ML estimates (not simulated directly)

Rb3Er(VO4)2 (P-3m1, trigonal)
functional: ML-r2SCAN shifted to the HSE06 gap
birefringence at a wavelength of 589 nm: 0.049

scandium niobium carbide (Sc4NbC5) (I4/mmm, tetragonal)
functional: ML-DFT (r2SCAN)
maximum phonon frequency: 813 cm-1